Estimated by a model fitted to DFT

Within ML-predicted r2SCAN+rVV10, Al(100) on top of NaLuS2(10-14) (remark: this method failed a lab check: work of separation) is found to have a work of separation of 0.61 J/m².
Within ML-predicted r2SCAN+rVV10, P-3m1 NiTe2(0001) on P-3m1 La2O3(0001) (remark: this method failed a lab check: work of separation) is found to have a work of separation of 0.53 J/m².
Within ML-predicted r2SCAN+rVV10, Pbcn V2C(010) on P63/mmc BN(0001) (remark: this method failed a lab check: work of separation) is found to have a work of separation of 1.06 J/m².
Within ML-predicted r2SCAN+rVV10, BaAg2(011) on top of Ca2ZnN2(001) (remark: this method failed a lab check: work of separation) is found to have a work of separation of 0.66 J/m².
Within ML-predicted r2SCAN+rVV10, Be(0001) on top of K2S(111) (remark: this method failed a lab check: work of separation) is found to have a work of separation of 0.42 J/m².
Pbcn W2C(101) on P63/mmc Tl(10-11) was studied in ML-predicted r2SCAN+rVV10, where its work of separation equals 2.23 J/m².
PtTe(0001) on top of BAs(111)B was studied in ML-predicted r2SCAN+rVV10 (remark: this method failed a lab check: work of separation), where its work of separation equals 0.96 J/m².
TiTc(100) on top of SiC2N4(100) was studied in ML-predicted r2SCAN+rVV10 (remark: this method failed a lab check: work of separation), where its work of separation equals 2.14 J/m².